Values estimated by a neural network (not first-principles results):

[ML-r²SCAN] PbTl3Rb3O8 in R-3m, (10-17) slab: VBM depth below vacuum = 4.46 eV
[ML-r²SCAN] Os2Cd3CaSe2O12 in Pbcm, (100) slab: VBM depth below vacuum = 4.79 eV
[ML-r²SCAN+rVV10] MgCs2GeTe4 in I-42m, (110) slab: VBM depth below vacuum = 3.17 eV
[ML-r²SCAN] W6B2Se6S9 in P31m, (10-10) surface: VBM depth below vacuum = 5.04 eV
[ML-r²SCAN+rVV10] ordered Hg0.5Mg0.5Se in P-4m2, (001) slab: VBM depth below vacuum = 6.10 eV
[ML-PBEsol] InCdPS in R3m, (11-20) slab: VBM depth below vacuum = 5.66 eV
[ML-r²SCAN+rVV10] Sr2TeH2 in I4/mmm, (103) slab: VBM depth below vacuum = 4.12 eV
[ML-r²SCAN+rVV10] V2ThSrO8 in I-4m2, (118) slab: VBM depth below vacuum = 6.98 eV
[ML-r²SCAN] Mg3BN3 in P4/mmm, (110) slab: VBM depth below vacuum = 3.62 eV
[ML-r²SCAN+rVV10] AcCeNa2S4 in P2/m, (010) slab: VBM depth below vacuum = 3.24 eV
[ML-r²SCAN+rVV10] LaSeCl in P21/c, (100) surface: VBM depth below vacuum = 6.29 eV
[ML-r²SCAN+rVV10] B4NP3 in Pmn21, (110) slab: VBM depth below vacuum = 5.36 eV
[ML-r²SCAN] CsTa3O8 in P21/c, (001) surface: VBM depth below vacuum = 6.39 eV
[ML-r²SCAN] Sb2O2CBr2 in Immm, (011) slab: VBM depth below vacuum = 6.46 eV
[ML-r²SCAN] Li3SbO4 in Pmn21, (010) slab: VBM depth below vacuum = 6.59 eV
[ML-r²SCAN+rVV10] BeTl2SiO4 in I-42m, (110) slab: VBM depth below vacuum = 5.08 eV